## In₀.₈₁₂₅Ga₀.₁₈₇₅As₀.₈₁₂₅P₀.₁₈₇₅/In₀.₆₂₅Al₀.₁₂₅Ga₀.₂₅As heterojunction, strained to GaSb (001)
ML-HSE06 with spin–orbit coupling results
remark: this method failed a lab check
hole barrier from the first layer into the second: -0.03 eV

## TaS₂(0001)/SrCaSn(001) interface
ML-r²SCAN+rVV10 with HSE06 band edges results
remark: this method failed a lab check
electron barrier: 0.53 eV